Predictions of a model fitted to DFT for possibly hypothetical materials:

Compound, Theory, Remark, Electron barrier [eV]
PtGe2/AlAs(001), ML-r²SCAN with HSE06 band edges, this method failed a lab check, 1.0
BaGe on GaAs(001), ML-r²SCAN with HSE06 band edges, this method failed a lab check, 0.5
ZrMo2/β-Ga2O3(100), ML-r²SCAN with HSE06 band edges, this method failed a lab check, 0.2
PtIn2 on ZnTe(001), ML-r²SCAN with HSE06 band edges, this method failed a lab check, 1.2
ZrNi/3C-SiC(001), ML-r²SCAN with HSE06 band edges, this method failed a lab check, 0.5
"TiN on Si(001), with segregated Y", ML-r²SCAN with HSE06 band edges, this method failed a lab check, 0.4
Ca/4H-SiC(000-1), ML-r²SCAN with HSE06 band edges, this method failed a lab check, 2.6
"Hf3Rh5/Si(001), with Be segregation", ML-r²SCAN with HSE06 band edges, this method failed a lab check, 0.6
"HfIr3/Si(001), with Te segregation", ML-r²SCAN with HSE06 band edges, this method failed a lab check, 0.4
Pd2Ge/Ge(001), ML-r²SCAN with HSE06 band edges, this method failed a lab check, 0.7
LaC2/AlGaAs2(110), ML-r²SCAN with HSE06 band edges, this method failed a lab check, 0.7
"ScCu/Si(111), with S segregation", ML-r²SCAN with HSE06 band edges, this method failed a lab check, 0.3
Mg2Er/InGaP2(001), ML-r²SCAN with HSE06 band edges, this method failed a lab check; 4f levels left out, 0.5
ScPd3/α-Ga2O3(0001), ML-r²SCAN with HSE06 band edges, this method failed a lab check, 0.4
Ta3Au/Si(111), ML-r²SCAN with HSE06 band edges, this method failed a lab check, 0.4
LaSe on diamond(001), ML-r²SCAN with HSE06 band edges, this method failed a lab check, 4.3